Values estimated by a neural network for known or invented materials (not first-principles results)

Within ML-r2SCAN, CuGe2Mg2Pd (Ibam) is found to have an intrinsic resistivity at 300 K of 19.4 μΩ·cm.